ML-HSE06 with spin–orbit coupling gives In0.5Ga0.5As0.8125P0.1875/InP, (110) orientation, at the in-plane lattice constant of InP (remark: this method failed a lab check) a band offset VBM(In0.5Ga0.5As0.8125P0.1875) − VBM(InP) of 0.40 eV.

ML-HSE06 with spin–orbit coupling gives InGaAs (In fraction 0.5625)/Al0.625Ga0.375As0.4375Sb0.5625, (110) orientation, at the in-plane lattice constant of Ge (remark: this method failed a lab check) a band offset VBM(In0.5625Ga0.4375As) − VBM(Al0.625Ga0.375As0.4375Sb0.5625) of -0.23 eV.

ML-HSE06 with spin–orbit coupling gives Zr/Ge0.96875Sn0.03125 on Si0.3125Ge0.6875(001) (remark: this method failed a lab check) a band offset VBM(Zr) − VBM(Ge0.96875Sn0.03125) of -0.95 eV.

ML-HSE06 with spin–orbit coupling gives GaSb/Al0.6875Ga0.3125As0.3125Sb0.6875, (001) orientation, at the in-plane lattice constant of GaSb (remark: this method failed a lab check) a band offset VBM(GaSb) − VBM(Al0.6875Ga0.3125As0.3125Sb0.6875) of 0.39 eV.

ML-HSE06 with spin–orbit coupling predicts that In0.8125Al0.1875P/AlAs0.375P0.625 on GaAs0.75Sb0.25(001) (remark: this method failed a lab check) has a band offset VBM(In0.8125Al0.1875P) − VBM(AlAs0.375P0.625) of 0.08 eV.

ML-HSE06 with spin–orbit coupling predicts that InGaSb (In fraction 0.4375)/ZnMgTe (Zn fraction 0.375), (110) orientation, at the in-plane lattice constant of ZnTe (remark: this method failed a lab check) has a band offset VBM(In0.4375Ga0.5625Sb) − VBM(Zn0.375Mg0.625Te) of 1.29 eV.

ML-HSE06 with spin–orbit coupling predicts that Ge/Al0.8125Ga0.1875P on In0.1875Ga0.8125P(001) (remark: this method failed a lab check) has a band offset VBM(Ge) − VBM(Al0.8125Ga0.1875P) of 1.70 eV.

ML-HSE06 with spin–orbit coupling predicts that InGaAs (In fraction 0.875)/In0.5Al0.25Ga0.25As, (001) orientation, at the in-plane lattice constant of InP (remark: this method failed a lab check) has a band offset VBM(In0.875Ga0.125As) − VBM(In0.5Al0.25Ga0.25As) of 0.24 eV.

ML-HSE06 with spin–orbit coupling gives Hg0.375Zn0.625S0.125Te0.875/In0.3125Al0.6875As0.5Sb0.5, (110) orientation, at the in-plane lattice constant of GaSb (remark: this method failed a lab check) a band offset VBM(Hg0.375Zn0.625S0.125Te0.875) − VBM(In0.3125Al0.6875As0.5Sb0.5) of -0.05 eV.

ML-HSE06 with spin–orbit coupling gives InGaAs (In fraction 0.75)/InAsP (P fraction 0.75), (001) orientation, at the in-plane lattice constant of In0.125Al0.875Sb (remark: this method failed a lab check) a band offset VBM(In0.75Ga0.25As) − VBM(InAs0.25P0.75) of 0.22 eV.

ML-HSE06 with spin–orbit coupling predicts that GaSb/Al0.375Ga0.625As0.0625Sb0.9375 on CdSe(110) (remark: this method failed a lab check) has a band offset VBM(GaSb) − VBM(Al0.375Ga0.625As0.0625Sb0.9375) of 0.19 eV.

ML-HSE06 with spin–orbit coupling gives Mg0.375Cd0.0625Zn0.5625O/InAlN (In fraction 0.375), (0001) orientation, at the in-plane lattice constant of AlN (remark: this method failed a lab check) a band offset VBM(Mg0.375Cd0.0625Zn0.5625O) − VBM(In0.375Al0.625N) of -0.32 eV.

ML-HSE06 with spin–orbit coupling predicts that InAlAs (In fraction 0.0625)/Al0.125Ga0.875As0.9375Sb0.0625, (001) orientation, at the in-plane lattice constant of GaAs (remark: this method failed a lab check) has a band offset VBM(In0.0625Al0.9375As) − VBM(Al0.125Ga0.875As0.9375Sb0.0625) of -0.56 eV.

ML-HSE06 with spin–orbit coupling gives In0.5625Al0.1875Ga0.25As/AlAsP (P fraction 0.25), (001) orientation, at the in-plane lattice constant of InP (remark: this method failed a lab check) a band offset VBM(In0.5625Al0.1875Ga0.25As) − VBM(AlAs0.75P0.25) of 0.34 eV.

ML-HSE06 with spin–orbit coupling gives AlAs/GaP, (001) orientation, at the in-plane lattice constant of Al0.75Ga0.25P (remark: this method failed a lab check) a band offset VBM(AlAs) − VBM(GaP) of 0.08 eV.

ML-HSE06 with spin–orbit coupling gives InGaP (In fraction 0.3125)/In0.5Al0.5As0.25P0.75, (001) orientation, at the in-plane lattice constant of InP (remark: this method failed a lab check) a band offset VBM(In0.3125Ga0.6875P) − VBM(In0.5Al0.5As0.25P0.75) of 0.30 eV.